ML estimates for materials that may not exist:

orthorhombic La2Pt3Cu2 in Cmcm, no. 63 / ML-DFT-r2SCAN / absorption of a small sphere in water (400 to 700 nm): 14.1 μm²/μm³
film of TiIr3(110) on copper(111) / ML-r2SCAN+rVV10 / shortest distance across: 2.43 Å
tetragonal Hf5AlGe2 in I4/mcm, no. 140 / ML-DFT-r2SCAN / states at Fermi level: 0.77 per eV per atom
triclinic La3Ho3Ge4 in P-1, no. 2 / ML-DFT-r2SCAN / lowest plasma frequency: 1.23 eV